Output of a DFT surrogate for possibly hypothetical materials (not first-principles results).

- K₃BiBr₆ (space group P6₃): ML-r2SCAN+rVV10 predicted band gap 3.84 eV